Neural-network predictions for materials that may not exist:

thio-LISICON Li₄GeS₄ by ML-r2SCAN => vibrational free energy (600 K) -97 meV/atom
NaCoO₂ (sodium cobalt oxide) [R-3m, rhombohedral] by ML-r2SCAN+U => vibrational free energy (600 K) -11 meV/atom
Ba₂YCoMnO₇ [Cm, monoclinic] by ML-r2SCAN+U => vibrational free energy (600 K) -75 meV/atom
AlCdGaSe₂S₂ [P4mm, tetragonal] by ML-r2SCAN+rVV10 => vibrational free energy (600 K) -145 meV/atom
ZrTa₁₂Mn₂Ge₂S₇ [C2/m, monoclinic] by ML-r2SCAN => vibrational free energy (600 K) -137 meV/atom
Sc₃SnO₆ [P4bm, tetragonal] by ML-r2SCAN => vibrational free energy (600 K) -43 meV/atom
SrCaZnBi2 [Cmc21] by ML-r2SCAN+rVV10 => vibrational free energy (600 K) -232 meV/atom
BaBiPtNi₆ [P312, trigonal] by ML-r2SCAN => vibrational free energy (600 K) -177 meV/atom
ZrCoP [Pnma] by ML-r2SCAN => vibrational free energy (600 K) -90 meV/atom
TiCoNiIn [F-43m, cubic] by ML-r2SCAN => vibrational free energy (600 K) -138 meV/atom
K₃AuAl₄ [Pmmn, orthorhombic] by ML-r2SCAN => vibrational free energy (600 K) -189 meV/atom
AlFeP₂O₈ [P-42c, tetragonal] by ML-r2SCAN+rVV10 => vibrational free energy (600 K) 3 meV/atom
CaMnGa₄Se₈ [P-4, tetragonal] by ML-r2SCAN+rVV10 => vibrational free energy (600 K) -178 meV/atom
MgZn₂Se₃ [Cmc2₁, orthorhombic] by ML-r2SCAN => vibrational free energy (600 K) -165 meV/atom
BaPd2O3 [I41/amd] by ML-r2SCAN => vibrational free energy (600 K) -94 meV/atom
MnCrVO₆ [P2, monoclinic] by ML-r2SCAN+U => vibrational free energy (600 K) -4 meV/atom
Sc2MoS4 [P-1] by ML-r2SCAN+rVV10 => vibrational free energy (600 K) -98 meV/atom
Dy₂In₃Ga₃As₈ [R3, rhombohedral] by ML-r2SCAN => vibrational free energy (600 K) -185 meV/atom
Cs₆Tl₂Fe₃Co₃F₂₃ [I4₁/a, tetragonal] by ML-r2SCAN+U => vibrational free energy (600 K) -151 meV/atom
Zn₂AsO(PO₄)₂ [I4cm, tetragonal] by ML-r2SCAN+U => vibrational free energy (600 K) -28 meV/atom
K₄ZnAs₂ [R-3m, rhombohedral] by ML-r2SCAN+rVV10 => vibrational free energy (600 K) -227 meV/atom
AuZnMn₄Se₈ [F-43m, cubic] by ML-r2SCAN => vibrational free energy (600 K) -186 meV/atom
Sr₂Ag₆Mo₄O₁₅ [I4mm, tetragonal] by ML-r2SCAN+U => vibrational free energy (600 K) -105 meV/atom
Sr₂HgTeO₆ [P2₁/c, monoclinic] by ML-r2SCAN => vibrational free energy (600 K) -91 meV/atom